TbNi9In2 (Fmmm) / ML-r2SCAN (remark: 4f levels left out) / estimated bandgap 0.00 eV
film of P$\bar{3}$m1 CaCd$_2$As$_2$(0001) on R$\bar{3}$m TlBiS$_2$(01$\bar{1}$2) / ML-r2SCAN+rVV10 with HSE06 band edges / valence band discontinuity ΔE$_v$ (positive if higher in the film) 0.60 eV
silicon diselenide (#14), $\mathrm{Al_{Si}}$ defect / ML-HSE06 (remark: further charges may be stable) / charge-state transition level (0/-) referenced to the VBM 0.62 eV
amorphous Si36Ge8Te56 / ML-r2SCAN+rVV10 (remark: a learned potential made the glass) / Young's modulus of elasticity 22.6 GPa
F$\bar{4}$3m ZnTe(111)B deposited on Pnma Ca$_2$Sn(001) / ML-r2SCAN+rVV10 (remark: this method failed a lab check) / work of separation 1.31 J/m^2
crystalline Tl$_3$Nb on top of Al$_2$O$_3$ / ML-r2SCAN (remark: a learned potential made the glass) / ideal work of separation with unrelaxed surfaces 0.54 J/m^2
Y$_2$MgCuAg (#99), Cu–Y antisite pair, charge: 0 / ML-r2SCAN / antisite pair formation energy (nearby sites) 1.96 eV
GaPTeS3 (P1) / ML-r2SCAN+rVV10 / heat of formation -0.37 eV per atom
1L α-In$_2$Se$_3$ (octahedral In down)/Zn(0001) / ML-r2SCAN+rVV10 / work of separation without relaxation 0.53 J/m^2
a-(HfO$_2$)$_{0.608}$(ZrO$_2$)$_{0.361}$(Nb$_2$O$_5$)$_{0.031}$ / ML-r2SCAN (remark: a learned potential made the glass) / ε$_s$ 21.3
nickel orthotellurate (#148), Ni–Te antisite pair, charge: 0 / ML-r2SCAN+U / antisite pair formation energy (nearby sites) 4.12 eV
Hf$_{0.8}$Ti$_{0.2}$O$_{1.71}$N$_{0.19}$ on a 1L MoSe$_2$ substrate / ML-r2SCAN with hybrid band edges (remark: a learned potential made the glass; this method failed a lab check) / conduction-edge offset (insulator relative to the semiconductor) 1.24 eV